{"compound": "Y2AgGe2", "space_group": "I4_132, cubic", "method": "ML-DFT (r2SCAN)", "plasma energy [eV]": 2.23}
{"compound": "AgHg2InSe4(110) surface", "space_group": "I-42m, tetragonal", "system": "from the bulk band edges", "method": "ML-r²SCAN+rVV10", "E_vac − E_VBM [eV]": 5.63}
{"compound": "crystalline Ti3HfN4 in contact with amorphous HfO2", "method": "ML-DFT (r2SCAN)", "remark": "a learned potential made the glass", "unrelaxed W_sep [J/m^2]": 2.01}
{"compound": "amorphous Ge78La22 oxynitride with 40% N", "method": "an ML model of a learned potential", "density [g/cm3]": 4.72}
{"compound": "amorphous As58Te42", "method": "ML-r²SCAN+rVV10", "remark": "a learned potential made the glass", "Young modulus [GPa]": 21.1}
{"compound": "BaCaLa2O2F6", "space_group": "Pmma, orthorhombic", "method": "ML-r²SCAN, quasi-harmonic to first order", "mean linear thermal expansion coefficient at room temperature from r2SCAN [ppm/K]": 17.4}
{"compound": "BiWF9", "space_group": "C2, monoclinic", "method": "ML-r²SCAN+rVV10", "electron band mass [m_0]": 8.6}
{"compound": "Zn3NiPd3As4", "space_group": "Pm, monoclinic", "method": "ML-DFT (r2SCAN)", "remark": "without LO-TO splitting", "highest phonon wavenumber at q = 0 (without LO–TO splitting) [1/cm]": 248}